Estimates for ideal, clean interfaces

Within ML-estimated r2SCAN+rVV10, cubic RuAl(100) grown on orthorhombic PdSi(101) is found to have a work of separation per unit area of 4.52 J/m2.